Estimated by a model fitted to DFT

With ML-estimated r2SCAN+rVV10, we obtain for tetragonal WSi2(101)/hexagonal FeSn(20-21) a work of separation of 2.41 J/m².

Calculations on cubic Si(100)/orthorhombic NaAlF4(010) with ML-estimated r2SCAN+rVV10 yield a work of separation of 0.19 J/m².

With ML-estimated r2SCAN+rVV10, we obtain for P-6m2 LiPd(10-10) on P42/mnm MnF2(110) (remark: this method failed a lab check: work of separation) a work of separation of 1.33 J/m².

Calculations on tetragonal NbPd3(101)/tetragonal SnO2(100) with ML-estimated r2SCAN+rVV10 (remark: this method failed a lab check: work of separation) yield a work of separation of 3.49 J/m².

With ML-estimated r2SCAN+rVV10, we obtain for cubic NiSi2(111)/tetragonal PdHg(111) a work of separation of 2.58 J/m².

Calculations on P42/mnm MoO2(101) on I4/mmm In(101) with ML-estimated r2SCAN+rVV10 yield a work of separation of 1.11 J/m².

With ML-estimated r2SCAN+rVV10, we obtain for cubic YPd3(110)/orthorhombic Ti2Se(010) a work of separation of 3.07 J/m².

Calculations on cubic LiZn(111)/orthorhombic FeP2(010) with ML-estimated r2SCAN+rVV10 (remark: this method failed a lab check: work of separation) yield a work of separation of 1.51 J/m².

Calculations on hexagonal Sm(0001)/tetragonal LaCuOSe(101) with ML-estimated r2SCAN+rVV10 (remark: this method failed a lab check: work of separation) yield a work of separation of 1.87 J/m².

Calculations on cubic Fe3Al(100)/tetragonal YB4(110) with ML-estimated r2SCAN+rVV10 yield a work of separation of 4.32 J/m².

With ML-estimated r2SCAN+rVV10, we obtain for hexagonal Hf5Ge3(10-10)/cubic LiBr(110) (remark: this method failed a lab check: work of separation) a work of separation of 0.93 J/m².

With ML-estimated r2SCAN+rVV10, we obtain for tetragonal Nb5Se4(110)/cubic ZnAl2S4(100) (remark: this method failed a lab check: work of separation) a work of separation of 0.56 J/m².

With ML-estimated r2SCAN+rVV10, we obtain for Fm-3m Cu(100) on Fd-3m LiGa(111) a work of separation of 1.71 J/m².

With ML-estimated r2SCAN+rVV10, we obtain for cubic ErSb(100)/cubic BaSnO3(100) (remark: this method failed a lab check: work of separation) a work of separation of 2.24 J/m².

With ML-estimated r2SCAN+rVV10, we obtain for cubic NdZn(111)/rhombohedral KLaO2(10-14) (remark: this method failed a lab check: work of separation) a work of separation of 0.97 J/m².

Calculations on monoclinic ZrSe3(001)/cubic CaS(100) with ML-estimated r2SCAN+rVV10 yield a work of separation of 0.32 J/m².

With ML-estimated r2SCAN+rVV10, we obtain for I4/mmm Cs2HgO2(110) on Fd-3m Si(100) a work of separation of 1.62 J/m².

Calculations on Ni(001) bonded to HfO2(001) (tetragonal zirconia structure) with ML-estimated r2SCAN+rVV10 (remark: this method failed a lab check: a work of adhesion's change between two substrates) yield a work of separation of 1.63 J/m².

With ML-estimated r2SCAN+rVV10, we obtain for cubic LuMg(100)/tetragonal Si3Ge(112) [diamond structure (110)] (remark: this method failed a lab check: work of separation) a work of separation of 3.01 J/m².

Calculations on tetragonal NbAs(103)/cubic YMg(110) with ML-estimated r2SCAN+rVV10 yield a work of separation of 2.46 J/m².

Calculations on Fm-3m Cu(111) on R-3m TlSbTe2(11-20) with ML-estimated r2SCAN+rVV10 (remark: this method failed a lab check: work of separation) yield a work of separation of 1.19 J/m².

Calculations on hexagonal Mo2GaC(0001)/cubic AlP(110) with ML-estimated r2SCAN+rVV10 (remark: this method failed a lab check: work of separation) yield a work of separation of 3.27 J/m².

Calculations on hexagonal Cr2AlC(10-10)/hexagonal Co(0001) with ML-estimated r2SCAN+rVV10 yield a work of separation of 2.72 J/m².

With ML-estimated r2SCAN+rVV10, we obtain for Fm-3m TaN(100) on Pm-3m FeRh(110) a work of separation of 2.51 J/m².